Predictions of a model fitted to DFT for materials that may not exist

When PdAsS (P2_1/c, no. 14) (temp. 300 K) is calculated with ML-r2SCAN meta-GGA, the median group velocity of heat-carrying phonons is 2.51 km/s. We ran ML-r2SCAN meta-GGA on Ba2SrTeO6 (Fm-3m, no. 225) and found that its maximum ωLO(Γ) is 751 cm⁻¹. We ran ML-r2SCAN meta-GGA on FeCo4Ga5 (P4/mmm, no. 123) and found that its elastic constant C13 is 125 GPa. We ran ML-r²SCAN+rVV10 on Ca2PAsN (P4/mmm, no. 123) and found that its ε′(633 nm) is -2.1. When Cu3Mn4O12 (Immm) is calculated with ML-r²SCAN+U, the transport spin polarisation is 99 %. We ran ML-r2SCAN meta-GGA on CdMg2V2O8 (I4_1/acd, no. 142) (temp. 300 K) and found that its lattice thermal conductivity along [001] is 2.78 W/(m K). We ran ML-r2SCAN meta-GGA on SrYSiBAu6 (R3m, no. 160) and found that its ε′(633 nm) is -4.1. We ran ML-r2SCAN meta-GGA on Y2Ir4BiSi3 (P-6m2, no. 187) and found that its electrical resistivity times electron MFP is 20.2 ×10⁻¹⁶ Ω m². We ran ML-r²SCAN+rVV10 on Sc4B2N (I4/mmm, no. 139) and found that its magnetic moment is 0.002 μ_B/atom. When Zr6Sc3Ti3GaSb5 (P-62m, no. 189) is calculated with ML-r2SCAN meta-GGA, the wavelength at the reflectance minimum is 462 nm. We ran ML-r2SCAN meta-GGA on Mn3Ni4 (I4/mmm, no. 139) and found that its worst-axis ρ0λ is 19.4 ×10⁻¹⁶ Ω m². We ran ML-r2SCAN meta-GGA on Ni5FeSn2 (I4/mmm) and found that its fractional change in magnetic moment per fractional change in volume is 0.68.